ML-r²SCAN predicts that Ga2Au5Ba (Immm, No. 71) has a modulus of rigidity (G) of 20.7 GPa. ML-HSE gives Zn2MgO3 (P21/c, No. 14) a predicted band gap of 3.36 eV. ML-r²SCAN predicts that the (110) surface of La3InO (Pm-3m) has a work function φ of 2.54 eV. ML-r²SCAN gives a-SiO2/(Sn,Gd)Ox/a-HfO2 (Sn:Gd = 75:25 in the interlayer) (remark: a learned potential made the glass; this method failed a lab check; the HfO2 is largely crystalline) a ΔVt of -0.120 V. ML-HSE gives WGeP3 (P-3m1, No. 164) a predicted band gap of 0.73 eV. ML-r²SCAN predicts that Mg15Y (P-6m2, No. 187) has a ΔHf of 0.00 eV atom⁻¹. ML-r²SCAN gives Ag4Se (I4/m, No. 87) a predicted band gap of 0.00 eV. ML-r²SCAN+rVV10 gives Th6H15BrN2O4 (P21, No. 4) a modulus of rigidity (G) of 36.8 GPa. ML-HSE predicts that a selenium-for-oxygen substitution (SeO) in xenotime TbPO4 (remark: further charges may be stable; 4f levels left out) has a (+/0) thermodynamic transition level above the valence band edge of 1.51 eV. ML-r²SCAN predicts that Y6Cu2Au (Immm) has a predicted band gap of 0.00 eV. ML-r²SCAN predicts that the (001) surface plane of Sn6Ag2Te9 (Cm, No. 8) has a surface energy of 0.18 J m⁻². ML-r²SCAN predicts that the (11-20) surface plane of InCdAsTe (R3m, No. 160) has an IP of 5.33 eV. ML-r²SCAN+rVV10 gives the (Fe_Li + Li_Fe) defect complex in FeLiSe2 (Pna21, No. 33) (charge: 0) an antisite pair formation energy (nearby sites) of 0.90 eV. ML-r²SCAN gives ordered Cd0.5Zn0.5Se (Cm, No. 8) (temp. 300 K) a lattice thermal conductivity κl in the absence of isotopic disorder of 5.5 W m⁻¹ K⁻¹. ML-r²SCAN predicts that the (11-20) surface plane of ordered NiZn3Se0.25S3.75 (R3m, No. 160) has a surface energy of 0.61 J m⁻². ML-r²SCAN+rVV10 with HSE06 band edges predicts that a cobalt (0001) (P63/mmc) contact on strontium sulfide (100) (Fm-3m) (remark: this method failed a lab check) has an n-type Schottky barrier height of 0.77 eV.